Rough figures, taken from calculations and perturbed at random.

Applied to Cd in place of Al or Ga at the interface of Al0.25Ga0.75N on GaN(0001) (2.85×10¹⁴ per cm²), approximate HSE06 gives the segregation energy from bulk GaN as -0.10 eV.
The table lists the approximate HSE06 binding energy for neutral defects (energy cost of separating the pair) for a pair made of substitutional sodium on the zinc site and a zinc monovacancy in zinc-blende ZnS (F-43m, no. 216) (remark: the host may rearrange around Na_Zn–v_Zn(0); Na_Zn–v_Zn can rearrange into a lower defect) as 1.27 eV.
Entry for Ar$_\text{i}$ diffusion in rhombohedral lanthanum aluminate (net charge 0): approximate HSE06 barrier to long-range migration in three dimensions = 1.15 eV.
When a pair made of substitutional oxygen on the carbon site and substitutional phosphorus on the carbon site in 4H-silicon carbide is treated with approximate r²SCAN, the lowest energy found at a separation of 4.35 Å relative to the nearest-neighbor pair (charge state +3) is about -0.11 eV.
Evaluating the transition level (1-/3-) above E$_v$ for a pair made of substitutional carbon on the oxygen site and substitutional tantalum on the hafnium site in ordered Hf$_{0.5}$Zr$_{0.5}$O$_2$ (Pc, no. 7, an ordered alloy) with approximate PBE0 gives 6.09 eV.
The approximate r²SCAN+rVV10 with HSE06 band edges data give the valence band offset (film relative to the substrate) for P-43m copper vanadium selenide (110) covered by F-43m zinc sulfide (110) as -1.12 eV.
Modelling the C-doped Co Σ5(310) GB (interstitial site 1) with approximate r²SCAN, one finds that the segregation energy per defect is -0.7 eV.
Here the binding energy for C$_\text{O}^{•••}$ + Zn$_\text{Al}$′ -> (C$_\text{O}$-Zn$_\text{Al}$)$^{••}$ (energy cost of separating the pair) for a pair made of substitutional carbon on the oxygen site and substitutional zinc on the aluminum site in α-alumina is given by approximate HSE06 as 1.80 eV.
